Estimated by a model fitted to DFT

When the cubic ScAl3(100)/tetragonal V3B2(110) interface is calculated with ML-predicted r2SCAN+rVV10, the ideal work of separation is 4.02 J/m^2.